Surrogate-model predictions

alpha-quartz SiO2 in P3221, Re on Si's site next to interstitial Be by ML-predicted hybrid DFT (HSE06) (remark: shallow levels aren't counted) -> transition level above valence band (0/-1) 6.28 eV
2H-AlN, chlorine atom occupying a nitrogen lattice site next to an aluminum vacancy defect by estimated hybrid DFT (HSE06) (remark: shallow levels aren't counted) -> transition level above valence band (-1/-2) 5.46 eV
4H-SiC, boron atom occupying a carbon lattice site next to an indium atom occupying a carbon lattice site by surrogate hybrid DFT (HSE06) (remark: shallow levels aren't counted) -> transition level above valence band (+2/+1) 0.32 eV
sphalerite-type CdTe, interstitial carbon atom next to an interstitial hydrogen atom by ML-estimated hybrid DFT (HSE06) (remark: shallow levels aren't counted) -> transition level above valence band (+1/0) 1.48 eV
baddeleyite (ZrO2), magnesium atom occupying a zirconium lattice site next to a tungsten atom occupying a zirconium lattice site by estimated hybrid DFT (HSE06) (remark: shallow levels aren't counted) -> transition level above valence band (-1/-2) 3.98 eV
diamond (C), silver at a substitutional site next to germanium at a substitutional site by surrogate hybrid DFT (HSE06) (remark: shallow levels aren't counted) -> transition level above valence band (+1/0) 1.16 eV
monoclinic HfO2 in P21/c, Sc on Hf's site next to Si on Hf's site by ML-predicted hybrid DFT (HSE06) (remark: shallow levels aren't counted) -> transition level above valence band (-2/-3) 5.25 eV
θ-Al2O3, silver atom occupying an aluminum lattice site next to a carbon atom occupying an aluminum lattice site by ML-estimated hybrid DFT (HSE06) (remark: shallow levels aren't counted) -> transition level above valence band (-1/-2) 5.58 eV
β-Ga2O3 in C2/m, Zn on Ga's site next to interstitial K by ML-predicted hybrid DFT (HSE06) (remark: shallow levels aren't counted) -> transition level above valence band (+1/0) 0.58 eV
bixbyite In2O3 in Ia-3, no. 206, sulfur atom occupying an oxygen lattice site next to a titanium atom occupying an indium lattice site by surrogate hybrid DFT (HSE06) (remark: shallow levels aren't counted) -> transition level above valence band (+3/+1) 1.35 eV
h-BN, zinc atom occupying a boron lattice site next to a boron vacancy defect by ML-predicted hybrid DFT (HSE06) (remark: shallow levels aren't counted) -> transition level above valence band (-2/-3) 4.68 eV
zinc-blende SiGe in F-43m, Al on Si's site next to Pt on Ge's site, an ordered alloy by ML-estimated hybrid DFT (HSE06) (remark: shallow levels aren't counted) -> transition level above valence band (-1/-2) 1.03 eV
zinc-blende ZnS in F-43m, Sc on Zn's site next to Sr on Zn's site by surrogate hybrid DFT (HSE06) (remark: shallow levels aren't counted) -> transition level above valence band (+1/0) 3.16 eV
CaF2 in Fm-3m, As on F's site next to Ga on F's site by ML-predicted hybrid DFT (HSE06) (remark: shallow levels aren't counted) -> transition level above valence band (+4/+3) 2.76 eV
cubic Sc2O3 in Ia-3, Be on Sc's site next to a vacancy of O by ML-predicted hybrid DFT (HSE06) (remark: shallow levels aren't counted) -> transition level above valence band (+1/0) 4.23 eV
zinc-blende ZnSe in F-43m, Hf on Zn's site next to Ni on Zn's site by ML-predicted hybrid DFT (HSE06) (remark: shallow levels aren't counted) -> transition level above valence band (+1/0) 1.74 eV